Estimated by a model fitted to DFT

At the ML-estimated HSE06 level, indium substituting for carbon beside arsenic replacing a carbon atom in C [Fd-3m] shows an association energy for As_C(+1) + In_C(+1) → As_C–In_C(+2) of -0.5 eV. According to ML-estimated HSE06, a complex of a Zn_Cu substitution and a Co atom at an interstitial site in cuprite Cu2O has a binding energy (positive if they attract) (Fermi level at mid-gap) of -0.07 eV. At the estimated r2SCAN level, vacancy-assisted Mn on Si sites (with V_Si) in NiSi [Pnma] (orthorhombic) shows a migration energy of 1.75 eV. At the ML-estimated HSE06 level, the N-on-O substitution in the first coordination shell of the Re-on-Ga substitution in beta-Ga2O3 [C2/m] (remark: shallow levels aren't counted) shows a transition level above valence band (+5/+3) of 0.38 eV.